Crystal	Space group	Theory	Effective mass of electrons [m0]
ZrHTeI	No. 160	ML-r2SCAN+rVV10	0.75
C9H15BN8	P-1	ML-r2SCAN+rVV10	6.8
TbAsS4	I41/amd	ML-DFT (r2SCAN)	0.74
C24H24CuMo6O10	P-1	ML-r2SCAN+rVV10	21.5
Na<sub>2</sub>Se<sub>2</sub>O<sub>5</sub>	No. 1	ML-DFT (r2SCAN)	2.11
CH<sub>5</sub>FO<sub>4</sub>SbSc	No. 19	ML-r2SCAN+rVV10	3.9
Li<sub>8</sub>LuSbTeCl<sub>12</sub>	No. 43	ML-r2SCAN+rVV10	2.04
LaPr17Dy6O36	P1	ML-DFT (r2SCAN)	0.58
Ba4Te3S	P-4m2	ML-HSE06 with spin-orbit coupling where it matters, over all directions	0.44
RbNaLu<sub>2</sub>O<sub>4</sub>	No. 194	ML-DFT (r2SCAN)	0.56
Sc<sub>3</sub>Sb<sub>5</sub>O<sub>12</sub>	No. 2	ML-DFT (r2SCAN)	1.67
FrIO<sub>4</sub>	No. 62	ML-DFT (r2SCAN)	0.72
RbNdH<sub>2</sub>F<sub>2</sub>	No. 166	ML-r2SCAN+U	1.11
In<sub>16</sub>AgHg<sub>7</sub>AsS<sub>30</sub>	No. 2	ML-DFT (r2SCAN)	0.139
KBiCdCl<sub>6</sub>	No. 163	ML-r2SCAN+rVV10	1.90
C<sub>20</sub>H<sub>14</sub>Cl<sub>6</sub>Hg<sub>3</sub>N<sub>4</sub>	No. 2	ML-r2SCAN+rVV10	3.3
RbBaAgHg2O4	Pc	ML-DFT (r2SCAN)	1.03
CaBiInCl<sub>6</sub>	No. 2	ML-r2SCAN+rVV10	1.14
MgAl<sub>2</sub>TiN<sub>4</sub>	No. 7	ML-HSE06 with spin-orbit coupling where it matters, over all directions	1.78
Pu2ThPtS8	Iba2	ML-DFT (r2SCAN)	11.3
InIr3Te2S3	P212121	ML-r2SCAN+rVV10	0.96
FeCo<sub>4</sub>NiF<sub>12</sub>	No. 2	ML-r2SCAN+U	19.3
Sc<sub>3</sub>Al<sub>2</sub>In<sub>5</sub>Hg<sub>2</sub>S<sub>14</sub>	No. 62	ML-r2SCAN+rVV10	0.84
Ba<sub>2</sub>Pr<sub>4</sub>IrPtO<sub>12</sub>	No. 1	ML-DFT (r2SCAN)	19.9
C<sub>14</sub>H<sub>14</sub>O<sub>4</sub>	No. 2	ML-r2SCAN+rVV10	4.8
BeMn<sub>4</sub>O<sub>8</sub>	No. 7	ML-r2SCAN+U	2.59
Ba4SbPO	Cmcm	ML-r2SCAN+rVV10	0.32
MgRh<sub>2</sub>O<sub>4</sub>	No. 227	ML-r2SCAN+U	0.73
K<sub>3</sub>Na<sub>2</sub>Ta<sub>3</sub>V<sub>2</sub>O<sub>15</sub>	No. 72	ML-DFT (r2SCAN)	1.63
Tl<sub>2</sub>AsF<sub>5</sub>	No. 115	ML-r2SCAN+rVV10	0.90
stannite-type Cu<sub>2</sub>ZnSnS<sub>4</sub>	-	ML-DFT (r2SCAN)	0.135
YGaSi4CN6	P63mc	ML-DFT (r2SCAN)	0.52